Estimated by a model fitted to DFT

Within ML-HSE06, fluorine on the selenium site paired with nitrogen at a selenium site in bulk 2H-WSe2 is found to have a E_B (neutral) of 1.29 eV.
An extra, interstitial Na atom beside a Fe atom occupying an Al site in wurtzite AlN was studied in estimated HSE06, where its binding energy associated with Fe_Al(0) + Na_i(+1) → Fe_Al–Na_i(+1) equals 0.16 eV.
Re on the Be sublattice directly beside Hf on the Be sublattice in wurtzite BeO was studied in ML-estimated HSE06, where its reaction energy gain for Hf_Be(+1) + Re_Be(0) → Hf_Be–Re_Be(+1) equals 1.91 eV.
Within ML-HSE06, an extra, interstitial chromium atom beside a missing phosphorus atom in zinc-blende GaP [F-43m] (remark: shallow levels aren't counted) is found to have a transition level above valence band (+1/0) of 0.87 eV.
Within ML-predicted HSE06, W_i(+4) in α-Al2O3 is found to have a migration barrier of 3.79 eV.
Within ML-predicted HSE06, N at an interstitial site as a nearest neighbour of Ba occupying one Hf site in HfZrO4 [Pc] (an ordered alloy) (remark: shallow levels aren't counted) is found to have a ε(-1/-3) referenced to the valence band edge of 2.99 eV.
Y_Si with a neighbouring V_Si in the -1 charge state in Si [Fd-3m] (diamond-cubic) was studied in ML-predicted r2SCAN, where its kinetic barrier to long-range diffusion equals 2.17 eV.
Al substituting for W paired with Li in place of one W atom in bulk 2H-WS2 was studied in surrogate HSE06, where its pair binding energy for a Fermi level at the valence band's top equals 0.96 eV.
Interstitial titanium diffusion in Si2N2O [Cmc21] (orthorhombic, charge 0) was studied in ML-predicted HSE06, where its energy barrier for diffusion (excluding formation) equals 0.83 eV.
Within ML-predicted HSE06, La substituting for Ga paired with the Na interstitial at nearest-neighbour distance in wurtzite GaN is found to have a binding energy of the +1 complex of 0.18 eV.
The +2 state of mobile interstitial Re in In0.5Ga0.5As, with In and Ga in alternate (001) planes (the real alloy is mostly random) was studied in estimated r2SCAN, where its diffusion barrier equals 0.93 eV.
Interstitial Cu next to interstitial H in monoclinic HfO2 [P21/c] was studied in estimated HSE06 (remark: shallow levels aren't counted), where its ε(+2/0) − E_V equals 3.64 eV.